## lead(II) telluride [Fm-3m, no. 225], Li_Pb defect
ML-r2SCAN+rVV10 with HSE06 band edges results
remark: further charges may be stable
(0/-1) defect level above the top of the valence band: 0.00 eV

## S3GaGe5 [Imm2, no. 44]
ML-r²SCAN results
compression modulus: 46.3 GPa

## BaGeO3(001) [P2_12_12_1]/K3P(10-10) [P6_3/mmc] stack
ML-r2SCAN+rVV10 with HSE06 band edges results
valence-band edge of BaGeO3 above that of K3P: -4.03 eV

## Rb3ScTe3 [C2/m]
ML-r2SCAN+D4 results
enthalpy of formation: -1.34 eV/atom

## Pd4Zn3 [I4/mmm]
ML-r²SCAN results
Drude plasma energy ħΩ_p: 6.26 eV

## ZnAl2O4(001)–CuPd(110) interface
ML-r2SCAN+rVV10 with HSE06 band edges results
Schottky barrier to the conduction band: 2.87 eV

## amorphous silicon lanthanum aluminum oxynitride (La/(Si+La+Al) = 0.18, Al/(Si+La+Al) = 0.07, N/(N+O) = 0.4)
ML-r²SCAN results
remark: a learned potential made the glass
per-atom formation energy: -2.28 eV/atom

## Cs2Ni3S4 [P6_3/mmc, no. 194], F_S defect
ML-r2SCAN+rVV10 with HSE06 band edges results
remark: further charges may be stable
(+1/0) defect level above the top of the valence band: 0.86 eV

## BaSn2O3 [C2/c, no. 15]
ML-r²SCAN results
ε(0): 16.3

## FePtAl2 [P4/mmm], (111) surface
ML-r²SCAN results
work function Φ: 4.76 eV

## amorphous In0.64Si0.14W0.12Ge0.1Ox
ML-r2SCAN+rVV10 results
remark: a learned potential made the glass
Young's modulus of elasticity: 88 GPa

## Ta4SiS8 [P6_3/mmc, no. 194], (0001)-oriented surface
ML-r²SCAN results
surface energy per unit area: 0.35 J/m²